ML estimates for real and hypothetical materials (not simulated directly).

We ran ML-r2SCAN+rVV10 on the tetragonal Mo2N(001)/tetragonal Mo2B(101) interface (remark: this method failed a lab check) and found that its work of separation per unit area is 4.5 J/m2. We ran ML-r2SCAN+U on NiCaSrTeO6 in P2 and found that its E_f is -2.2 eV/atom.